Throughout this document, values are a machine-learned model's estimates of what the named functional would produce, not calculations or measurements. Some random noise has been added.

Within ML-HSE, the total binding energy (fully separated minus clustered, neutral charge states throughout) for the dopant-decorated vacancy BSiV in germanium comes to 0.0 eV.
The ML-HSE result for the binding energy (positive if they attract) (between neutral defects) of a pair made of substitutional molybdenum and scandium at an interstitial site (Mo_Si–Scᵢ) in diamond cubic Si (Fd3̄m) is 1.90 eV.
Question: For a vacancy of Ge next to S on Ge's site in zinc-blende SiGe (F-43m, an ordered alloy), what is the binding energy of the complex (neutral pair from neutral constituents, energy released on pairing) in ML-HSE? Answer: about 2.6 eV.
In the case of a Ru–S defect pair ($\mathrm{Ru_{Si}}$–$\mathrm{S_{Ge}}$) in zinc blende Si$_{0.5}$Ge$_{0.5}$ (an ordered alloy), the pairing energy for neutral defects (energy released on pairing) from ML-HSE is 2.19 eV.
Entry for the F_i defect attached to a cluster of two B substituted next to a vacancy in diamond cubic Si (Fd-3m): ML-HSE interstitial trapping energy (energy before capture minus energy after, neutral charge states throughout) = 2.5 eV.
When the Ge2SeV complex in diamond cubic Si (Fd-3m) is treated with ML-HSE, the total binding energy (fully separated minus clustered, neutral charge states throughout) is 3.8 eV.
Modelling the platinum–hafnium complex (Pt_i–Hf_Ge) in Ge with ML-HSE, one finds that the binding energy (positive if they attract) (between neutral defects) is 2.65 eV.
The capture energy (drop in energy on adding one neutral interstitial to the neutral cluster) obtained with ML-HSE for interstitial H added to the Ge4V cluster in Si-I is about 2.2 eV.
For a system consisting of a single Be4V defect in silicon after capturing one B atom in an interstitial position (remark: all defects neutral), the ML-HSE stepwise interstitial binding energy is about 3.56 eV.
The entry for B on Si's site next to Pt on Ge's site in zinc-blende SiGe (F-43m, an ordered alloy) records the ML-HSE binding energy of the complex (neutral defects, energy cost of separating the pair) as about -0.12 eV.
The short answer is that the ML-HSE interstitial trapping energy (energy before capture minus energy after, neutral charge states throughout) for the defect in α-Ge made by adding the Ta_i defect to a vacant site bordered by three C in substitutional positions is 5.7 eV.
Note on one Fe atom in an interstitial position added to a complex of one vacancy and one Mg on adjoining lattice sites in germanium: attachment energy (one extra neutral interstitial joining a neutral cluster, positive if bound) with ML-HSE is about 2.5 eV.
The predicted E$_{b}$ for neutral defects (> 0 is attractive) for the barium-hydrogen pair (BaSi–HGe) in zinc-blende SiGe (F$\bar{4}$3m, an ordered alloy), using ML-HSE, is 3.0 eV.
Note that the ML-HSE Eb for neutral pair from neutral constituents (energy released on pairing) for S on Si's site next to interstitial Hf in zinc-blende SiGe (F-43m, an ordered alloy) is 1.6 eV.
